Q: What does ML-r2SCAN give for orthorhombic RuCO3 (Cmcm)?
A: The ρ_calc is 5.09 g/cc.

Q: What does ML-PBEsol give for monoclinic CuCo4Te10 (C2/m)?
A: The ρ_calc is 7.77 g/cc.